Compound  Theory  Remark  Electron barrier [eV]
monolayer MoS2 on Cr(110)  ML-r2SCAN+rVV10 with HSE06 band edges  this method failed a lab check  0.85
single-layer HfSe2 supported on VS2  ML-r2SCAN+rVV10 with HSE06 band edges  this method failed a lab check  0.77
single-layer TiS3 supported on RuAl(110)  ML-r2SCAN+rVV10 with HSE06 band edges  this method failed a lab check  0.04
single-layer TiS3 supported on Ir(111)  ML-r2SCAN+rVV10 with HSE06 band edges  this method failed a lab check  0.16